Compound, Theory, Remark, Interface separation energy [J m⁻²]
film of Ca2ZnN2(001) on LiTaO3(11-20), ML-r²SCAN+rVV10, this method failed a lab check, 1.22
Fm-3m ZrN(100) on R-3m Bi2Te2S(0001), ML-r²SCAN+rVV10, this method failed a lab check, 0.94
film of ScPd3(110) on ZnTiO3(0001), ML-r²SCAN+rVV10, this method failed a lab check, 2.14
film of TaS2(0001) on InAs(100), ML-r²SCAN+rVV10, this method failed a lab check, 0.59
"film of TlInSe2(110) on Si(111), lattice match 2", ML-r²SCAN+rVV10, this method failed a lab check, 0.95
film of Pt(111) on Mo3Si(111), ML-r²SCAN+rVV10, this method failed a lab check, 5.29
film of orthorhombic BaTiO3(100) on Ca2Si(100), ML-r²SCAN+rVV10, this method failed a lab check, 2.06
film of orthorhombic BaTiO3(010) on B6As(01-12), ML-r²SCAN+rVV10, this method failed a lab check, 2.15